Estimated by a model fitted to DFT

Q: What does ML-predicted HSE06 give for the S_C-S_Si complex in 3C-SiC?
A: The binding energy in the neutral charge state is 1.58 eV.